# Predictions of a model fitted to DFT for known or invented materials

Calculations on AgRbS$_{2}$ (space group #129) with ML-r2SCAN+rVV10 yield an elastic shear modulus of 12 GPa.
Calculations on F$_\text{S}$ in Ni$_{3}$P$_{2}$S$_{8}$ (space group #164) (growth conditions most conducive to defect formation) with ML-r2SCAN+rVV10 with HSE06 band edges (remark: further charges may be stable) yield a ΔH$_{f}$ (E$_{F}$ = E$_{VBM}$ + E$_{g}$/2) of 1.1 eV.